Surrogate-model predictions for materials that may not exist

* Ta5Si3 contact to ZnO (10-10): ML-r²SCAN with HSE06 band edges (remark: this method failed a lab check) Schottky barrier to the conduction band -0.09 eV
* CdGa4As4S in R3m, Ge on As's site: ML-HSE06 (remark: further charges may be stable) (−/0) thermodynamic transition level above the valence band edge 0.07 eV
* P4132 Ta3Al2C(100) on Cmcm ZrSi2(001): ML-r²SCAN+rVV10 (remark: this method failed a lab check) W_sep 3.39 J m-2
* Sr6YRhSc6O18 in R-3, #148, Li(Sr) center: ML-HSE06 (remark: further charges may be stable) (−/0) thermodynamic transition level above the valence band edge 0.69 eV
* GaP0.5625As0.4375–AlAs heterointerface (substrate: GaAs(110)): ML-HSE06+SOC (remark: this method failed a lab check) CBO (AlAs − GaAs0.4375P0.5625) -0.10 eV
* RbPuC2O6 in C2/c, #15: ML-HSE06 ε∞ 2.73
* Sn2Ac2GeCS4O12 in I-42m, #121: ML-HSE06 predicted band-gap energy 3.69 eV
* Mg0.1875Zn0.8125Te–CdTe0.1875Se0.8125 heterointerface (substrate: Zn0.8125Mg0.1875Te(001)): ML-HSE06+SOC (remark: this method failed a lab check) VBO (Zn0.8125Mg0.1875Te − CdSe0.8125Te0.1875) 0.40 eV
* Gd3Ce2Sr2SiO13 in P2_13, #198: ML-r²SCAN (remark: without LO-TO splitting) highest Γ-point phonon frequency 823 cm^-1
* Tb2IrAg in P4/mmm, (103) surface: ML-r²SCAN surface energy σ 1.14 J m-2
* glassy O12Sb18Si19Te51: ML-HSE06 (remark: a learned potential made the glass) predicted electronic band gap ignoring tail states 1.76 eV
* Nb in I4_1/amd, #141, dilute Ag dopant: ML-r²SCAN dissolution energy from the elemental solute 0.70 eV